Machine-learning estimates, not calculations

When Al diffusing interstitially in indium monophosphide (triply positive) is calculated with ML-estimated DFT-r2SCAN, the migration barrier is 1.47 eV. We ran surrogate DFT-HSE06 on the complex formed by O-site F and Hf-site Sn in hafnium dioxide in No. 29 and found that its binding energy (positive if they attract) (F_O(+1) + Sn_Hf(0) → F_O–Sn_Hf(+1)) is 0.13 eV. We ran surrogate DFT-HSE06 on the complex formed by W-site Hf and W-site Mg in 2H-tungsten(IV) sulfide and found that its binding energy (positive if they attract) (Hf_W(-1) + Mg_W(0) → Hf_W–Mg_W(-1)) is 0.93 eV. When the complex formed by O-site N and Si-site Nb in quartz (silicon(IV) oxide) in No. 154 is calculated with ML-estimated DFT-HSE06, the binding energy (positive if they attract) (between neutral defects) is 3.11 eV. When P diffusing interstitially in aluminium nitride (net charge +5) is calculated with estimated DFT-HSE06, the migration barrier is 3.06 eV. When the complex formed by Pt on a lattice site and the Si self-interstitial in elemental silicon is calculated with estimated DFT-HSE06 (remark: shallow levels aren't counted), the transition level above valence band (+1/0) is 0.42 eV. We ran ML-DFT-HSE06 on the complex formed by Sc-site In and the Fe interstitial in C-type scandium(III) oxide and found that its binding energy (positive if they attract) (In_Sc(0) + Fe_i(+3) → In_Sc–Fe_i(+3)) is 0.13 eV. We ran ML-DFT-HSE06 on Br on O's site next to interstitial N in anatase TiO2 in I41/amd and found that its binding energy (positive if they attract) (between neutral defects) is 1.19 eV. When the complex formed by Ge on a lattice site and La on a lattice site in carbon in No. 227 is calculated with estimated DFT-HSE06, the binding energy (positive if they attract) (Ge_C(0) + La_C(+1) → Ge_C–La_C(+1)) is 1.61 eV. When the complex formed by C-site Mo and the Mn interstitial in 4H-carborundum is calculated with ML-predicted DFT-HSE06, the binding energy (positive if they attract) (Mo_C(+2) + Mn_i(+1) → Mo_C–Mn_i(+3)) is -0.18 eV. We ran estimated DFT-HSE06 on interstitial H next to interstitial Li in 2H-WSe2 in P63/mmc and found that its binding energy (positive if they attract) (H_i(+1) + Li_i(+1) → H_i–Li_i(+2)) is -0.36 eV. When the complex formed by Cu-site Ge and the Cr interstitial in cuprite dicopper oxide is calculated with ML-DFT-HSE06, the binding energy (positive if they attract) (Ge_Cu(0) + Cr_i(0) → Ge_Cu–Cr_i(0)) is 0.86 eV. When Nb on Ge's site next to a vacancy of Ge in diamond-cubic Ge in Fd-3m is calculated with ML-predicted DFT-HSE06, the binding energy (positive if they attract) (Fermi level at mid-gap) is 1.72 eV. We ran ML-DFT-HSE06 on the complex formed by Sn-site Lu and Sn-site Ta in cassiterite (tin(IV) oxide) and found that its binding energy (positive if they attract) (Fermi level at the conduction band's bottom) is 0.72 eV. When the complex formed by Zr-site Ba and Zr-site Nb in monoclinic zirconium oxide in No. 14 is calculated with estimated DFT-HSE06 (remark: shallow levels aren't counted), the transition level above valence band (+1/-1) is 1.43 eV. When Sr on Ga's site next to interstitial F in wurtzite GaN in P63mc is calculated with ML-estimated DFT-HSE06 (remark: shallow levels aren't counted), the transition level above valence band (+2/+1) is 0 eV. When the complex formed by Al-site Li and the O self-interstitial in corundum (aluminium oxide) is calculated with estimated DFT-HSE06 (remark: shallow levels aren't counted), the transition level above valence band (-1/-2) is 2.45 eV. We ran ML-DFT-r2SCAN on diffusion of the Si_Te-V_Te complex in zinc telluride (net charge 0) and found that its migration barrier is 1.6 eV. When the complex formed by Si-site Au and Si-site Sn in zincblende SiGe (alloy in an ordered configuration) is calculated with estimated DFT-HSE06 (remark: shallow levels aren't counted), the transition level above valence band (0/-1) is 0.37 eV. We ran ML-estimated DFT-HSE06 on the complex formed by O-site C and Ga-site Ge in monoclinic gallia and found that its binding energy (positive if they attract) (C_O(0) + Ge_Ga(+1) → C_O–Ge_Ga(+1)) is 0.35 eV. We ran ML-DFT-HSE06 on the complex formed by Si-site B and Hf-site Sn in zircon-type hafnium(IV) silicate and found that its binding energy (positive if they attract) (between neutral defects) is 0.14 eV. We ran ML-estimated DFT-r2SCAN on vanadium diffusing interstitially in bixbyite yttrium(III) oxide (triply positive) and found that its migration barrier is 2 eV. We ran ML-estimated DFT-HSE06 on the complex formed by Si-site Ge and Si-site Li in beta-trisilicon tetranitride in No. 176 (remark: shallow levels aren't counted) and found that its transition level above valence band (-3/-5) is 5.74 eV. We ran estimated DFT-r2SCAN on W diffusing interstitially in orthorhombic yttrium(III) fluoride (singly positive) and found that its migration barrier is 1.38 eV. When the complex formed by Si-site In and Si-site Sc in zircon-type ZrSiO4 is calculated with ML-DFT-HSE06, the binding energy (positive if they attract) (between neutral defects) is 0.31 eV. We ran surrogate DFT-HSE06 on the complex formed by Mo-site Al and Mo-site Hf in 2H-molybdenum(IV) sulfide in No. 194 and found that its binding energy (positive if they attract) (Al_Mo(-1) + Hf_Mo(0) → Al_Mo–Hf_Mo(-1)) is 0.3 eV. When the complex formed by O-site As and Zn-site Nb in zinc monoxide is calculated with ML-predicted DFT-HSE06, the binding energy (positive if they attract) (As_O(0) + Nb_Zn(+2) → As_O–Nb_Zn(+2)) is 1.97 eV. When the complex formed by Zr-site Cu and O-site N in hafnium zirconate in No. 7 (alloy in an ordered configuration) is calculated with ML-estimated DFT-HSE06 (remark: shallow levels aren't counted), the transition level above valence band (+2/+1) is 2.09 eV. We ran ML-DFT-r2SCAN on Mo diffusing interstitially in rutile germanium oxide (net charge +6) and found that its migration barrier is 1.73 eV.